Output of a DFT surrogate:

Crystal	Space group	Functional	Remark	Result
B5CTe4	Pmma	ML-r2SCAN	-	shear modulus 35.1 GPa
AgBaSe2	Cmcm, orthorhombic	ML-r²SCAN+rVV10	-	formation energy -1.22 eV per atom
SrSnO3/KxNa1−xTaO3 (x = 0.5) interface on SrSn0.5Ti0.5O3(001)	-	an ML model of a dielectric-dependent hybrid+SOC	this method failed a lab check	CBM of the second layer relative to the first layer -0.16 eV
Fe3Si/Ge(110) Schottky junction	-	ML-r2SCAN	-	specific interface energy γi 2.04 J/m2
amorphous Si28.9Mg8.1O57.3N5.7	-	ML-HSE06	a learned potential made the glass	estimated band gap Eg including band-tail states 4.92 eV
BiSbTe	P3m1	ML-r²SCAN+rVV10	-	formation energy -0.11 eV per atom
LiBiCl4	P21/c, monoclinic	ML-r2SCAN	-	bulk modulus B 17.7 GPa
PrAu3In2	P-3m1	ML-r2SCAN	-	plasma frequency 4.93 eV
Sb2CNH3F14	P21/m	ML-HSE06	-	estimated energy gap 7.31 eV
Pt host with P solute at T = 600 K	-	ML-r2SCAN	-	ΔG_seg at grain boundaries -1.43 eV
Mg6RhPt2	P-31m, trigonal	ML-r2SCAN	-	estimated energy gap 0.00 eV
Rb2NaNb5Se2S8	P2/c, monoclinic	ML-r²SCAN+rVV10	-	electron effective mass m* 1.22 m_e